Surrogate-model predictions for possibly hypothetical materials (not simulated directly)

At the ML-r2SCAN+rVV10 with HSE06 band edges level, PtCoO$_{2}$(0001) on orthorhombic CsPbBr$_{3}$(010) (remark: this method failed a lab check) shows an E$_{c}$ − E$_{F}$ at the interface of 1.17 eV.
According to ML-r2SCAN+rVV10, an InF$_{3}$(0001)/BaSnO$_{3}$(100) junction, fit 2 (remark: this method failed a lab check) has a work of separation of 1.28 J/m^2.
According to ML-r2SCANh, ordered Mg$_{4.5}$Zn$_{0.5}$CuO$_{6}$ [Cc] has a static dielectric constant κ of 12.3.
According to ML-r2SCAN, Au$_{5}$Al$_{2}$Bi [Immm] has an incompressibility of 103 GPa.